1. Sc3Y3Ca2RaO12 (space group No. 14): ML-r²SCAN+rVV10, averaged at 300 K direction-averaged hole mass 2.86 m_0